Surrogate-model predictions

When Fm-3m ThP(100) on P4/nmm CuMnAs(001) is calculated with ML-estimated r2SCAN+rVV10, the W_sep is 2.24 J m-2.

We ran ML-estimated r2SCAN+rVV10 on a P-62m TaN(11-20)/Fm-3m GdSb(100) junction and found that its W_sep is 2 J m-2.